The following values are all machine-learning estimates of the named functional's results, rather than calculations or measurements. Some random noise has been added.

For a defect pair in silicon with Mn substituting for Si next to a substitutional Sn atom (remark: all defects neutral), the ML-HSE06 pairwise binding energy is -0.3 eV.
Going by ML-r2SCAN, the best-site segregation energy (interface minus semiconductor interior) for an interstitial Cu atom in the interfacial region of Zr5Te4/Si(001) (remark: an idealized interface) should be -1.98 eV.
This section concerns the nearest-neighbour configuration of interstitial Ag and a single Pt interstitial in bulk 2H-WSe2, whose pair binding energy (neutral charge states, negative if unbound) in ML-HSE06 is 0.59 eV.
At the ML-r2SCAN+rVV10 level, the relaxed interfacial work of separation for Pd(001) in contact with ZrO2(101) (tetragonal zirconia structure) across an interface containing Cl at a dose of 8.8e14 cm^-2 (remark: this method failed a lab check: a work of adhesion's change between two substrates) is 0.5 J/m².
Method: ML-HSE06; property: binding energy (cost of moving the two defects far apart, all species neutral); structure: the nearest-neighbour configuration of Al on the Mo sublattice and the Au adatom in monolayer MoSe2; value: 0.7 eV.
The ML-HSE06 total binding energy (fully separated minus clustered, neutral charge states throughout) for the Zn2Be2V complex in Ge (Fd-3m) is 2.5 eV.
For an extra Zn atom between lattice sites at an interface site in the La3Sn7/Ge(001) stack (remark: an idealized interface), we find the ML-r2SCAN interface segregation energy to be -1.6 eV.
Estimated pair binding energy (neutral charge states, negative if unbound) for a pair of adjacent defects in wurtzite ZnO comprising interstitial F and one Si atom in place of a host O atom (ML-HSE06): about 2.4 eV.
Note on the first-neighbour pair formed by the Mo interstitial and C at a site normally held by O in rutile TiO2 (remark: all defects neutral): pair binding energy with ML-HSE06 is 3.5 eV.
Property: incremental binding energy (separate cluster and interstitial minus the combined complex, all neutral); system: an extra F atom between lattice sites trapped by a single TeV defect in germanium; ML-HSE06 value: about 1.6 eV.
The ML-HSE06 number for the neutral-pair binding energy (positive when the pair is more stable than its separate neutral parts) of the nearest-neighbour configuration of the Te_F substitutional defect and the C_i defect in fluorite CaF2 is about 2.08 eV.
Note on Au(111) on MnP-type PdSi(111) with O at an areal density of 9.0 nm^-2 where the two meet (remark: this method has passed no lab check, and failed one on pairs that react): impurity-modified work of separation with ML-r2SCAN+rVV10 is about 0.9 J/m2.
